Machine-learning estimates, not calculations

Within estimated HSE06, the B_Hf-Ti_Hf pair in monoclinic HfO2 (P21/c) (remark: shallow levels aren't counted) is found to have a ε(-1/-2) − E_V of 3.97 eV.
Within estimated HSE06, nitrogen at a carbon site next to titanium replacing a carbon atom in 3C-SiC is found to have a binding energy (positive if they attract) (between neutral defects) of 0.31 eV.
Within ML-estimated HSE06, Li at an interstitial site immediately neighbouring a single N atom replacing Si in diamond cubic Si (Fd-3m) is found to have a binding energy (positive if they attract) (Fermi level at mid-gap) of 0.88 eV.
A complex of a Hf_Ga substitution and Sr replacing a Ga atom in hexagonal GaN was studied in ML-estimated HSE06, where its binding energy in the neutral charge state equals 3.11 eV.
Ru migration by the interstitial mechanism in Al2O3 (C2/m) (θ-phase, charge +3) was studied in ML-estimated r2SCAN, where its migration enthalpy equals 1.48 eV.